ML-DFT-r2SCAN gives tetragonal MgGd₂PtO₅ (P4/mbm) (at a temperature of 300 K) a percentage of lattice thermal conductivity from wave-like tunnelling of 8.9.
ML-DFT-r2SCAN gives orthorhombic ordered Mg₀.₆Zn₀.₄Ta₂O₆ (Pbcn) (at a temperature of 300 K) a percentage of lattice thermal conductivity from wave-like tunnelling of 20.1.
ML-DFT-r2SCAN predicts that monoclinic AgPu₄O₁₂ (C2/m) (at a temperature of 300 K) has a percentage of lattice thermal conductivity from wave-like tunnelling of 10.1.
ML-r2SCAN+rVV10 gives triclinic Rb₄Na₂NbVS₈ (P-1) (at a temperature of 300 K) a percentage of lattice thermal conductivity from wave-like tunnelling of 37.1.
ML-DFT-r2SCAN predicts that tetragonal ordered Cd₀.₅Zn₀.₅GeP₂ (I-4) (at a temperature of 300 K) has a percentage of lattice thermal conductivity from wave-like tunnelling of 0.3.
ML-DFT-r2SCAN predicts that hexagonal Ce₃SrAlS₇ (P6₃) (at a temperature of 300 K) has a percentage of lattice thermal conductivity from wave-like tunnelling of 14.9.
ML-DFT-r2SCAN gives cubic Ca₃Dy₂Tc₂O₁₀ (Fd-3m) (at a temperature of 300 K) a percentage of lattice thermal conductivity from wave-like tunnelling of 26.0.
ML-DFT-r2SCAN predicts that cubic InWN₃ (I-43m) (at a temperature of 300 K) has a percentage of lattice thermal conductivity from wave-like tunnelling of 2.5.
ML-r2SCAN+rVV10 predicts that rhombohedral ordered MgTe₀.₈Se₀.₂ (R3m) (at a temperature of 300 K) has a percentage of lattice thermal conductivity from wave-like tunnelling of 1.2.
ML-r2SCAN+U gives KNaPtO2 (P-1) (at 300 K) a percentage of lattice thermal conductivity from wave-like tunnelling of 2.8.
ML-DFT-r2SCAN gives RbScO2 (I41/amd) (at 300 K) a percentage of lattice thermal conductivity from wave-like tunnelling of 5.6.
ML-r2SCAN+U gives cubic Ba₂CoTaO₆ (Fm-3m) (at a temperature of 300 K) a percentage of lattice thermal conductivity from wave-like tunnelling of 3.6.
ML-DFT-r2SCAN predicts that cubic SSr₃F₈ (Pm-3m) (at a temperature of 300 K) has a percentage of lattice thermal conductivity from wave-like tunnelling of 18.0.
ML-DFT-r2SCAN gives hexagonal CsGaTe₂ (P6₃mc) (at a temperature of 300 K) a percentage of lattice thermal conductivity from wave-like tunnelling of 13.8.
ML-r2SCAN+U gives monoclinic nickel(II) molybdate (NiMoO₄) (C2/m) (at a temperature of 300 K) a percentage of lattice thermal conductivity from wave-like tunnelling of 7.2.
ML-DFT-r2SCAN predicts that tetragonal anhydrous magnesium sulfate (MgSO₄) (I4₁/amd) (at a temperature of 300 K) has a percentage of lattice thermal conductivity from wave-like tunnelling of 6.3.